Approximate values from a learned model for real and hypothetical materials.

Task: estimate the ML-HSE06 with spin–orbit coupling result for In0.625Ga0.375As/InAs0.3125P0.6875 on GaAs(001) (remark: this method failed a lab check).
Answer: band offset VBM(first layer) − VBM(second layer) 0.29 eV